Machine-learning estimates, not calculations

formula  functional  remark  result
RuAl(110) on Ti-ended PbTiO3(100) (tetragonal perovskite structure)  ML-r2SCAN+rVV10  this method failed a lab check: a work of adhesion's change between two substrates  reversible work per unit area to separate the interface into two free surfaces 1.88 J/m²
rhombohedral Bi₃Se₄(0001) on top of tetragonal Ta₂Ni(101)  ML-r2SCAN+rVV10  -  work per unit area to separate the interface into two free surfaces 3.24 J/m²
CoAl(110)/YF₃(001) interface  ML-r2SCAN+rVV10  this method failed a lab check: a work of adhesion's change between two substrates  reversible work per unit area to separate the interface into two free surfaces 0.67 J/m²
tetragonal GeO₂(110) on top of rhombohedral MgCN₂(01-12)  ML-r2SCAN+rVV10  -  work per unit area to separate the interface into two free surfaces 0.73 J/m²
B2 NdZn(110) on top of cubic K₂O(110)  ML-r2SCAN+rVV10  this method failed a lab check: work of separation  work per unit area to separate the interface into two free surfaces 1.39 J/m²
P-6m2 WC(10-10) on Fdd2 Sr3P4(010)  ML-r2SCAN+rVV10  this method failed a lab check: work of separation  work per unit area to separate the interface into two free surfaces 1.71 J/m²
hexagonal Co(10-11) on top of cubic PbSe(110)  ML-r2SCAN+rVV10  this method failed a lab check: work of separation  work per unit area to separate the interface into two free surfaces 1.57 J/m²
trigonal Nd₂O₂Se(0001) on top of rhombohedral CdCl₂(0001)  ML-r2SCAN+rVV10  -  work per unit area to separate the interface into two free surfaces 0.5 J/m²